Calculated results with some random noise added

formula, symmetry, case, method, result
zinc-blende InP, -, Mg_In-Sn_In complex, approximate HSE06, binding energy for all-neutral constituents 1.39 eV
BN, P63/mmc, "S in interstitial configuration with charge 0, hexagonal", approximate HSE06, diffusion barrier (within the (0 0 1) plane) 0.26 eV